These calculated values have been blurred a little, so none is exact.

The approximate r2SCAN value of the binding energy Eb for V_Mo′′ + H_i^× ⇌ (V_Mo–H_i)′′ (energy released on pairing) for a H–vacancy defect pair (H_i–V_Mo) in 2H-molybdenum(IV) sulfide (P6_3/mmc) is about 2.2 eV.
Question: For a Si–Mo defect pair (Si_In–Mo_In) in bixbyite indium sesquioxide, what is the binding energy Eb for Mo_In^• + Si_In^• ⇌ (Mo_In–Si_In)^•• (energy released on pairing) in approximate r2SCAN? Answer: -0.29 eV.
System: an Y–Ca defect pair (Y_Al–Ca_Al) in 2H-aluminium nitride; functional: approximate r2SCAN; binding energy Eb for Ca_Al^× + Y_Al^× ⇌ (Ca_Al–Y_Al)^× (energy released on pairing): about -0.1 eV.
The approximate r2SCAN binding energy Eb for Zn_Ga′ + V_Ga′′ ⇌ (Zn_Ga–V_Ga)′′′ (energy released on pairing) for a vacancy–Zn defect pair (V_Ga–Zn_Ga) in cubic gallium(III) phosphide (remark: Zn_Ga–v_Ga can rearrange into a lower defect; v_Ga can rearrange into a lower defect) is -0.20 eV.
With approximate HSE06, the binding energy Eb for EF = Ev + Eg/2 (energy released on pairing) for As on Si's site next to Ga on Si's site in 4H-SiC (P63mc) is 0.41 eV.
For Al on Ga's site next to Al on Zn's site in InGaZnO4 (P2/m, an ordered alloy), we find the approximate HSE06 binding energy Eb for p-type limit, EF = Ev (energy released on pairing) to be -0.48 eV.
The entry for a Ge–Al defect pair (Ge_Si–Al_Si) in α-quartz silicon dioxide records the approximate r2SCAN binding energy Eb for Al_Si′ + Ge_Si^× ⇌ (Al_Si–Ge_Si)′ (energy released on pairing) as -0.05 eV.
When a Fe–Au defect pair (Fe_i–Au_Si) in diamond cubic elemental silicon (Fd-3m) is treated with approximate HSE06, the binding energy Eb for n-type limit, EF = Ec (energy released on pairing) is about 0.88 eV.
In approximate PBE0, the binding energy Eb for C_O^× + Zr_Si^× ⇌ (C_O–Zr_Si)^× (energy released on pairing) associated with a Zr–C defect pair (Zr_Si–C_O) in α-quartz silicon dioxide is about -0.30 eV.
For a vacancy–Y defect pair (V_La–Y_La) in hexagonal lanthanum(III) oxide (remark: the host may rearrange around Y_La–v_La(0); the host may rearrange around v_La(0)), we find the approximate HSE06 binding energy Eb for Fermi level at the host's own trapped hole's level (energy released on pairing) to be about -0.03 eV.
Modelling a H–Mg defect pair (H_i–Mg_Si) in β-trisilicon tetranitride (P6_3/m) with approximate HSE06, one finds that the binding energy Eb for p-type limit, EF = Ev (energy released on pairing) is about 0.4 eV.
At the approximate HSE06 level, the binding energy Eb for Hf_Ge^• + V_Ge^× ⇌ (Hf_Ge–V_Ge)^• (energy released on pairing) for a vacancy–Hf defect pair (V_Ge–Hf_Ge) in α-quartz germanium oxide (P3_121) (remark: the host may rearrange around Hf_Ge–v_Ge(+1); v_Ge can rearrange into a lower defect) is 2.4 eV.
Approximate r2SCAN binding energy Eb for C_S^× + Nb_Mo′ ⇌ (C_S–Nb_Mo)′ (energy released on pairing) for C on S's site next to Nb on Mo's site in 2H-MoS2 (P63/mmc): about -0.04 eV.
Turning to Hf on Al's site next to O on N's site in wurtzite AlN (P63mc), the approximate PBE0 binding energy Eb for Hf_Al^× + O_N^• ⇌ (Hf_Al–O_N)^• (energy released on pairing) amounts to 0.32 eV.
We consider a Zr–C defect pair (Zr_Al–C_Al) in alpha-aluminium oxide (remark: C_Al–Zr_Al(-4) has rearranged away from the named sites; the host may rearrange around C_Al–Zr_Al(-4); the host may rearrange around C_Al(-3)), for which the approximate PBE0 binding energy Eb for C_Al′′′ + Zr_Al′ ⇌ (C_Al–Zr_Al)′′′′ (energy released on pairing) is about 4.00 eV.
We report the approximate HSE06 binding energy Eb for Sn_C^× + H_i′ ⇌ (Sn_C–H_i)′ (energy released on pairing) for Sn on C's site next to interstitial H in C (Fd-3m) as -0.07 eV.
At the approximate r2SCAN level, the binding energy Eb for V_Ti′′′′ + H_i^• ⇌ (V_Ti–H_i)′′′ (energy released on pairing) for a H–vacancy defect pair (H_i–V_Ti) in rutile titania (remark: sensitive to the host's soft mode) is about 0.85 eV.
The binding energy Eb for Fermi level at the host's own trapped electron's level (energy released on pairing) that approximate HSE06 assigns to a P–La defect pair (P_Si–La_Zr) in ZrSiO4 (zirconium orthosilicate) (I4_1/amd) (remark: some electrons of P_Si(-3) may be the host's own) is -0.5 eV.
